Estimates for ideal, clean interfaces

ML-r2SCAN+rVV10 gives cubic ZrC(100) on top of monoclinic GdTaO₄(111̄) (remark: this method failed a lab check: work of separation) a W_sep of 1.27 J m⁻².

ML-r2SCAN+rVV10 gives cubic PrPt₂(110) on top of monoclinic GdTaO₄(001) (remark: this method failed a lab check: work of separation) a W_sep of 1.5 J m⁻².

ML-r2SCAN+rVV10 gives Fm-3m ScB12(110) on Pm-3m LaZn(110) a W_sep of 3.58 J m⁻².

ML-r2SCAN+rVV10 gives tetragonal TiGa₃(101) on top of hexagonal Ti₃Al(101̄0) a W_sep of 3.78 J m⁻².

ML-r2SCAN+rVV10 gives cubic Cu(111) on top of cubic YbIn(100) a W_sep of 2.46 J m⁻².

ML-r2SCAN+rVV10 predicts that Fm-3m VH2(111) on Pnma NiGe(011) has a W_sep of 1.47 J m⁻².

ML-r2SCAN+rVV10 predicts that orthorhombic Ir₂Si(010) on top of orthorhombic ZrPtGe(100) has a W_sep of 4.39 J m⁻².

ML-r2SCAN+rVV10 predicts that Fm-3m Ca(110) on F-43m GaP(110) (remark: this method failed a lab check: work of separation) has a W_sep of 2.22 J m⁻².

ML-r2SCAN+rVV10 predicts that hexagonal Os(0001) on top of orthorhombic TiSi(110) has a W_sep of 4.28 J m⁻².

ML-r2SCAN+rVV10 predicts that tetragonal IrO₂(101) on top of cubic HfRu(100) has a W_sep of 6.1 J m⁻².

ML-r2SCAN+rVV10 predicts that P63/mmc CuS(0001) on R-3m MgAl2Se4(0001) (remark: this method failed a lab check: work of separation) has a W_sep of 0.51 J m⁻².

ML-r2SCAN+rVV10 gives B-type pentoxide-structured Ta₂O₅(110) with a CuAu(101) overlayer (remark: this method failed a lab check: a work of adhesion's change between two substrates) a W_sep of 0.85 J m⁻².